Surrogate-model predictions

ML-predicted r2SCAN+rVV10 gives Pm$\bar{3}$m AuZn(100)/Pm$\bar{3}$m MgAu(111) an interfacial work of separation of 2.3 J m⁻².

ML-predicted r2SCAN+rVV10 gives Fm$\bar{3}$m Ag(100)/C2/m Ni$_3$Sn$_4$(100) an interfacial work of separation of 2.1 J m⁻².

ML-predicted r2SCAN+rVV10 predicts that Fd$\bar{3}$m LaRu$_2$(111)/Pm$\bar{3}$m Ca$_3$BiN(110) (remark: this method failed a lab check: work of separation) has an interfacial work of separation of 1.9 J m⁻².

ML-predicted r2SCAN+rVV10 predicts that Pm$\bar{3}$m ZrRu(111)/Cmce LaOS(111) (remark: this method failed a lab check: work of separation) has an interfacial work of separation of 2.8 J m⁻².

ML-predicted r2SCAN+rVV10 gives P4/mbm YB$_4$(110)/P6$_3$22 Ni$_3$N(11$\bar{2}$1) an interfacial work of separation of 3.8 J m⁻².

ML-predicted r2SCAN+rVV10 gives P63/mmc Ru(10-11) on C2/m In2Ge2O7(110) (remark: this method failed a lab check: work of separation) an interfacial work of separation of 2 J m⁻².

ML-predicted r2SCAN+rVV10 gives I4/mmm In(110) on Ibam V6Si5(010) an interfacial work of separation of 2.2 J m⁻².

ML-predicted r2SCAN+rVV10 predicts that Pm$\bar{3}$m ZrRh$_3$(100)/Pnma SrSnO$_3$(001) (remark: this method failed a lab check: work of separation) has an interfacial work of separation of 2.7 J m⁻².

ML-predicted r2SCAN+rVV10 gives P6$_3$/mmc NbSe$_2$(0001)/I$\bar{4}$ Ni$_3$P(110) an interfacial work of separation of 1.4 J m⁻².

ML-predicted r2SCAN+rVV10 predicts that I$\bar{4}$3m Ca$_4$Al$_6$O$_{13}$(100)/Fm$\bar{3}$m NaCl(100) has an interfacial work of separation of 0.5 J m⁻².

ML-predicted r2SCAN+rVV10 predicts that P4$_2$/mnm RuO$_2$(101)/P4/mmm NbRu(111) has an interfacial work of separation of 4 J m⁻².

ML-predicted r2SCAN+rVV10 gives P6$_3$/mmc Ti$_2$AlC(0001)/C2/m Ga$_4$GeO$_8$(001) (remark: this method failed a lab check: work of separation) an interfacial work of separation of 4.3 J m⁻².

ML-predicted r2SCAN+rVV10 predicts that P-3m1 Ti2O(01-11) on P6/mmm ScB2(10-11) has an interfacial work of separation of 2.9 J m⁻².

ML-predicted r2SCAN+rVV10 gives I4/mcm Zr$_2$Si(101)/I$\bar{4}$2d CdSiAs$_2$(110) (remark: this method failed a lab check: work of separation) an interfacial work of separation of 2.4 J m⁻².

ML-predicted r2SCAN+rVV10 predicts that Fm-3m MgO(100) on P-62m CaP(10-10) has an interfacial work of separation of 0.8 J m⁻².

ML-predicted r2SCAN+rVV10 gives Im$\bar{3}$m Li(111)/Fd$\bar{3}$m LiGa(111) an interfacial work of separation of 1.1 J m⁻².